Output of a DFT surrogate for real and hypothetical materials:

We ran ML-r2SCAN on glassy Si0.54La0.26Mg0.2Ox (remark: a learned potential made the glass) and found that its formation energy is -3.17 eV/atom. When ZnAl2P2S (P6_3mc) is calculated with ML-r²SCAN+rVV10 (remark: without LO-TO splitting), the top optical phonon is 475 cm-1. When SrPdAs (I41md) is calculated with ML-r²SCAN+rVV10, the predicted band gap is 0.00 eV. When TiIrRuGe (P2/m) is calculated with ML-r2SCAN, the plasma frequency is 3.70 eV. We ran ML-r2SCAN on the Fe3Ru–a-Al2O3 interface (remark: a learned potential made the glass) and found that its unrelaxed work of separation is 1.80 J/m². We ran ML-r2SCAN on MgIn2H2 (P-3m1) and found that its bulk modulus is 35.2 GPa. When VFe3Sn2 (P4/mmm) is calculated with ML-r2SCAN, the predicted band gap is 0.00 eV. When Hg0.625Mg0.375Te/Hg0.4375Cd0.5625Te on InSb(110) is calculated with ML-HSE06 + SOC (remark: this method failed a lab check), the electron barrier from the first layer into the second is -0.08 eV. When Ca2Pt3O8 (C2/m) is calculated with ML-HSE06, the predicted band gap is 3.01 eV. When Li2LuCO4 (P3_121) is calculated with ML-HSE06, the electronic permittivity is 3.00. When β-Al1.5In0.5O3/β-Al0.75In0.25GaO3 on β-Al0.75Ga1.25O3(001) is calculated with an ML model of a dielectric-dependent hybrid + SOC (remark: this method failed a lab check), the electron barrier from the first layer into the second is -0.34 eV. We ran ML-r²SCAN+rVV10 on the Ir (111)–PbI2 monolayer interface and found that its unrelaxed work of separation is 0.45 J/m².